BaSb2 (space group R3m) by ML-r2SCAN meta-GGA -> predicted band gap 0.00 eV